Values estimated by a neural network for possibly hypothetical materials (not simulated directly)

When amorphous PC (atomic ratio P:C = 44:56, ρ = 1.772 g/cm³) is calculated with ML-r²SCAN+rVV10 (remark: a learned potential made the glass), the E is 95 GPa.
We ran ML-r²SCAN+rVV10 on amorphous Ta–B–O (26.3 at.% Ta, 3.2 at.% B and 70.5 at.% O) (remark: a learned potential made the glass) and found that its E is 88 GPa.
We ran ML-r²SCAN+rVV10 on amorphous ZnFeCN (atomic ratio Zn:Fe:C:N = 20:10:55:15, ρ = 2.856 g/cm³) (remark: a learned potential made the glass) and found that its E is 303 GPa.
We ran ML-r²SCAN+rVV10 on amorphous Al–Si–Hf–O (24.7 at.% Al, 8.2 at.% Si, 4.5 at.% Hf and 62.5 at.% O) (remark: a learned potential made the glass) and found that its E is 132 GPa.
When amorphous Hf76Y24 oxynitride with 22% N is calculated with ML-r²SCAN+rVV10 (remark: a learned potential made the glass), the E is 144 GPa.
When amorphous BiTeS (atomic ratio Bi:Te:S = 30:42:28) is calculated with ML-r²SCAN+rVV10 (remark: a learned potential made the glass), the E is 22 GPa.
We ran ML-r²SCAN+rVV10 on amorphous Ti–Ge–Nb–O (24.3 at.% Ti, 5.2 at.% Ge, 3.3 at.% Nb and 67.2 at.% O) (remark: a learned potential made the glass) and found that its E is 105 GPa.
When amorphous C81Ta19 oxide is calculated with ML-r²SCAN+rVV10 (remark: a learned potential made the glass), the E is 50 GPa.